Neural-network predictions for known or invented materials (not simulated directly)

Li₄Mo₄N₇ in R3m by ML-r2SCAN -> Drude plasma frequency 2.2 eV
amorphous C90P10 oxide by ML-r2SCAN+rVV10 (remark: a learned potential made the glass) -> ΔE_form -2.1 eV/atom
AgCr2PuO8 in I-4m2 by ML-r2SCAN -> me* 6 mₑ
Li₈PbO₆ in R-3, substitutional N on the O site (N_{O}) by ML-HSE06 (remark: further charges may be stable) -> (0/-1) level relative to the valence band maximum 2.4 eV